formula & space group & method & remark & result \\
\hline
monoclinic HfMgTiRu4As4 & #6 & ML-DFT-r2SCAN & - & B_0 167 GPa \\
In0.6875Al0.3125As/AlAs0.125Sb0.875 on GaSb(001) & - & ML-HSE06 + SOC & this method failed a lab check & conduction band offset ΔE_c (positive if lower in In0.6875Al0.3125As) 0.98 eV \\
amorphous Hf56Sr24Zr14Y6 oxynitride with 39% N & - & ML-r2SCAN+rVV10 & a learned potential made the glass & formation energy -2.81 eV atom⁻¹ \\
orthorhombic Mg2Ir2B & #71 & ML-DFT-r2SCAN & - & estimated band gap 0.00 eV \\